Output of a DFT surrogate for known or invented materials (not calculations).

ML-r2SCAN meta-GGA predicts that the cubic magnesium silicide (110) surface (from the bulk band edges) has an ionisation energy of 3.93 eV. ML-r2SCAN meta-GGA predicts that the calcium azide (010) surface (Fddd) (from the bulk band edges) has an ionisation energy of 6.49 eV. ML-r2SCAN meta-GGA predicts that the BaTlNaO3 (20-1) surface (C2/c) (from the bulk band edges) has an ionisation energy of 4.22 eV. ML-HSE06 hybrid DFT predicts that the InBi3Se6 (310) surface (Cmc21) (from the bulk band edges) has an ionisation energy of 5.81 eV. ML-HSE06 hybrid DFT predicts that the (10-1) surface of Ho4FeCoS8 (C2/c) (from the bulk band edges) (remark: 4f levels left out) has an ionisation energy of 5.75 eV. ML-r2SCAN+rVV10 gives the ordered Cs0.5Rb0.5AsS2 (100) surface (C2) (from the bulk band edges) an ionisation energy of 4.95 eV. ML-r2SCAN meta-GGA predicts that the AgIn10TlS16 (010) surface (Cc) (from the bulk band edges) has an ionisation energy of 6.19 eV. ML-r2SCAN+rVV10 gives the PbCdLi2Se4 (001) surface (I-42m) (from the bulk band edges) an ionisation energy of 5.35 eV.